ML-r2SCAN predicts that amorphous tantalum silicon oxynitride (Si/(Ta+Si) = 0.36, N/(N+O) = 0.27) (remark: a learned potential made the glass) has an E_form of -2.33 eV/atom.
ML-r2SCAN predicts that amorphous aluminum silicon lanthanum oxynitride (Si/(Al+Si+La) = 0.33, La/(Al+Si+La) = 0.17, N/(N+O) = 0.28) (remark: a learned potential made the glass) has an E_form of -2.60 eV/atom.
ML-r2SCAN gives amorphous Sb89Ta11 oxynitride with 7% N (remark: a learned potential made the glass) an E_form of -1.70 eV/atom.
ML-r2SCAN+D3 predicts that amorphous Ga0.15As0.2Te0.65 (remark: a learned potential made the glass) has an E_form of -0.03 eV/atom.
ML-r2SCAN+D3 gives amorphous Ga0.1Ge0.27As0.06Se0.38S0.19 (remark: a learned potential made the glass) an E_form of -0.28 eV/atom.
ML-r2SCAN+D3 predicts that amorphous Si0.19S0.81 (remark: a learned potential made the glass) has an E_form of -0.33 eV/atom.
ML-r2SCAN gives amorphous Al0.63Si0.37O1.685 (remark: a learned potential made the glass) an E_form of -3.03 eV/atom.
ML-r2SCAN+D3 predicts that amorphous Sb37As63 (remark: a learned potential made the glass) has an E_form of -0.01 eV/atom.
ML-r2SCAN gives amorphous Ta0.64Sc0.36O2.14 (remark: a learned potential made the glass) an E_form of -3.07 eV/atom.
ML-r2SCAN+D3 predicts that amorphous As0.25Sb0.08Te0.32S0.35 (remark: a learned potential made the glass) has an E_form of 0.00 eV/atom.
ML-r2SCAN+D3 gives amorphous Ge0.16Sb0.21Te0.04Se0.15S0.44 (remark: a learned potential made the glass) an E_form of -0.21 eV/atom.
ML-r2SCAN gives amorphous Al0.54Si0.42La0.04O1.71 (remark: a learned potential made the glass) an E_form of -3.05 eV/atom.
ML-r2SCAN predicts that amorphous Si0.86Mg0.14O1.86 (remark: a learned potential made the glass) has an E_form of -2.90 eV/atom.
ML-r2SCAN predicts that amorphous Sb56Al38Ta6 oxide (remark: a learned potential made the glass) has an E_form of -2.31 eV/atom.
ML-r2SCAN predicts that amorphous silicon tantalum yttrium oxynitride (Ta/(Si+Ta+Y) = 0.46, Y/(Si+Ta+Y) = 0.04, N/(N+O) = 0.06) (remark: a learned potential made the glass) has an E_form of -2.82 eV/atom.
ML-r2SCAN+D3 predicts that amorphous Ga0.17P0.08Te0.75 (remark: a learned potential made the glass) has an E_form of -0.05 eV/atom.